Q: What does ML-r²SCAN+rVV10 with HSE06 band edges give for MoC(10-11) on Sr4As2O(001) (remark: this method failed a lab check)?
A: The n-SBH is 0.23 eV.